| formula | method | remark | estimated Tauc gap [eV] |
|---|---|---|---|
| a-Al₂O₃–B₂O₃–TiO₂–SiO₂ (34.1 mol% Al₂O₃, 24.6 mol% B₂O₃, 28.6 mol% TiO₂, 12.7 mol% SiO₂) | ML-r2SCAN with HSE06's shift | a learned potential made the glass; this method failed a lab check | 4.39 |
| a-Y₂O₃–SiO₂–Al₂O₃ (38.6 mol% Y₂O₃, 48.5 mol% SiO₂, 12.9 mol% Al₂O₃) | ML-r2SCAN with HSE06's shift | a learned potential made the glass; this method failed a lab check | 6.07 |
| a-HfO₂–TiO₂–ZrO₂ (59 mol% HfO₂, 27 mol% TiO₂, 14 mol% ZrO₂) | ML-r2SCAN with HSE06's shift | a learned potential made the glass; this method failed a lab check | 4.33 |
| a-Ta₂O₅–Al₂O₃–CaO (71.8 mol% Ta₂O₅, 10 mol% Al₂O₃, 18.2 mol% CaO) | ML-r2SCAN with HSE06's shift | a learned potential made the glass; this method failed a lab check | 4.75 |
| amorphous Fe49Al28Bi23 oxide | ML-r2SCAN with HSE06's shift | a learned potential made the glass; this method failed a lab check | 3.75 |
| a-Ga₂₀Sb₄₁Se₃₉ (at.%) | ML-r2SCAN with HSE06's shift | a learned potential made the glass; this method failed a lab check | 0.61 |
| a-Ga₂O₃–ZnO–PbO–TeO₂ (31.6 mol% Ga₂O₃, 56.6 mol% ZnO, 6.6 mol% PbO, 5.3 mol% TeO₂) | ML-r2SCAN with HSE06's shift | a learned potential made the glass; this method failed a lab check | 2.98 |
| a-Si₀.₅₈B₀.₄₂O₀.₃₇N₀.₉₅ | ML-r2SCAN with HSE06's shift | a learned potential made the glass; this method failed a lab check | 4.55 |
| a-Al₂O₃–ZnO–MgO (35.1 mol% Al₂O₃, 44.6 mol% ZnO, 20.3 mol% MgO) | ML-r2SCAN with HSE06's shift | a learned potential made the glass; this method failed a lab check | 3.87 |
| amorphous Fe89Si11 oxynitride with 12% N | ML-r2SCAN with HSE06's shift | a learned potential made the glass; this method failed a lab check | 3.62 |
| amorphous Ge19Si23Te37Se21 | ML-r2SCAN with HSE06's shift | a learned potential made the glass; this method failed a lab check | 1.07 |
| a-SiO₂–B₂O₃–Na₂O (62.1 mol% SiO₂, 29.7 mol% B₂O₃, 8.3 mol% Na₂O) | ML-r2SCAN with HSE06's shift | a learned potential made the glass; this method failed a lab check | 7.46 |